Surrogate-model predictions

PdSe (001) [P4_2/mbc]/Al2O3 (100) [C2/m] | ML-estimated r2SCAN+rVV10 | work of separation 0.45 J/m²
Gd2BiO2 (103) [I4/mmm]/MoO3 (100) [Pnma] | ML-estimated r2SCAN+rVV10 (remark: this method failed a lab check: work of separation) | work of separation 1.6 J/m²